A fitted model's guesses (not calculations):

We ran ML-r2SCAN on Cu2Sr11O13 [C2/m] and found that its cohesive energy is 5.07 eV atom⁻¹.
We ran ML-r2SCAN on SnNb3S6 [P6322] and found that its cohesive energy is 5.22 eV atom⁻¹.
When Sn4Co [P3121] is calculated with ML-r2SCAN, the cohesive energy is 3.43 eV atom⁻¹.
We ran ML-r2SCAN on Sr3NiC4 [P-3m1] and found that its cohesive energy is 5.29 eV atom⁻¹.
We ran ML-r2SCAN on Cd4B6O12S [R3c] and found that its cohesive energy is 5.55 eV atom⁻¹.
We ran ML-r2SCAN on AgPbAsS3 [P21/c] and found that its cohesive energy is 3.19 eV atom⁻¹.
We ran ML-r²SCAN+rVV10 on P20H28Ti2S10 [P-1] and found that its cohesive energy is 3.25 eV atom⁻¹.
We ran ML-r2SCAN on W4Ta3Zr [R3m] and found that its cohesive energy is 7.74 eV atom⁻¹.
We ran ML-r2SCAN on Sc2PtZr5 [P-4m2] and found that its cohesive energy is 5.62 eV atom⁻¹.
We ran ML-r2SCAN on ScGe3 [Pnma] and found that its cohesive energy is 4.26 eV atom⁻¹.
We ran ML-r2SCAN on CaVInFeSi3Mo [P-3m1] and found that its cohesive energy is 4.53 eV atom⁻¹.
We ran ML-r²SCAN+rVV10 on InMg6NaSe8 [P-42m] and found that its cohesive energy is 3.60 eV atom⁻¹.